ML-r²SCAN on a learned potential's paths gives Ga vacancy migration in intermetallic Y4InGa12 (Im-3m) (path: the easiest) a diffusion energy barrier of 0.36 eV.
ML-hybrid DFT (HSE06) predicts that Ti on V's site in Ni2VO3(PO4) (Cm) (remark: further charges may be stable) has a (1+/0) defect level above the top of the valence band of 0.59 eV.
ML-r²SCAN+rVV10 gives body-centered tetragonal In(001)/tetragonal Ca4Sb2O(001) (remark: this method failed a lab check) a work of separation W_sep of 0.72 J/m^2.
ML-hybrid DFT (HSE06) predicts that ordered Mg0.25Zn0.75Se(11-2) (C2/m) (from the bulk band edges) has an ionization potential of 6.24 eV.
ML-r²SCAN+rVV10 predicts that CsBiS3 (cesium bismuth sulfide) (Cc) (remark: without LO-TO splitting) has a top zone-centre optical mode of 433 cm-1.
ML-HSE06 on a learned potential's paths predicts that In vacancy migration in Y2ScInS6 (yttrium scandium indium sulfide) (R3) (ion charge: 2, path: the easiest) has a diffusion energy barrier of 1.36 eV.
ML-DFT (r2SCAN) gives intermetallic Ba2Mg2Ga (C2/c) a bulk modulus K of 21.9 GPa.
ML-hybrid DFT (HSE06) gives Ti2Zr2O7 (titanium zirconium oxide) (Fd-3m) a predicted band-gap energy of 1.54 eV.
ML-r²SCAN0 predicts that La3Re5O22 (lanthanum rhenium oxide) (R-3) has a heat of formation of -2.34 eV/atom.
ML-DFT (r2SCAN) gives F6SbSe2 (P-62m) a heat of formation of -1.81 eV/atom.
ML-DFT (r2SCAN) predicts that intermetallic Cu8In2Bi (C2/m) has a heat of formation of 0.07 eV/atom.
ML-DFT (r2SCAN) predicts that Ti3Pd5/AlN(10-10) has an interfacial energy per unit area (γ_int) of 1.77 J/m^2.
ML-DFT (r2SCAN) gives intermetallic Pt3Al(021) (Pmmn) a surface energy per unit area of 1.73 J/m^2.
ML-DFT (r2SCAN) predicts that the (103) surface of ScMgGaAl (Pmmm) has a surface energy per unit area of 1.29 J/m^2.
ML-DFT (r2SCAN) predicts that intermetallic La2RuPt3Ga4 (P-4m2) has a shear modulus G of 36.3 GPa.
ML-r²SCAN+rVV10 predicts that BiIr2O7 (Pbcn) has a bulk modulus K of 156 GPa.
ML-r²SCAN+rVV10 with HSE06 band edges gives Nb(110) on CaMoO4(001) (scheelite structure) an electron barrier height of 0.56 eV.
ML-DFT (r2SCAN) gives the point defect V(O)× in Pb2Al2Sc2HfO12 (P1) (O-rich regime) a formation energy E_f of 1.97 eV.
ML-DFT (r2SCAN) predicts that Ta2NH (P-3m1) has a plasma energy ħω_p (r2SCAN) of 6.44 eV.
ML-DFT (r2SCAN) gives HfMoO5 (hafnium molybdenum oxide) (C2/c) a CBM effective mass of 1.35 m_0.
ML-r²SCAN+rVV10 gives C14H13NO7 (P2_1) a CBM effective mass of 9.9 m_0.
ML-r²SCAN+rVV10 gives amorphous B49Si43Zr8 oxide (remark: a learned potential made the glass) a volumetric mass density of 2.28 g/cm3.
ML-r²SCAN and r²SCAN+rVV10 gives RbTlY2S4 (rubidium thallium yttrium sulfide) (R-3) a total (electronic + ionic) dielectric constant of 16.7.
ML-DFT (r2SCAN) gives Ag9Ba3O8F4 (Immm) a bulk modulus K of 83 GPa.